Ag [P63/mmc], dilute Sn solute by ML-r²SCAN -> dissolution energy from the elemental solute 0.04 eV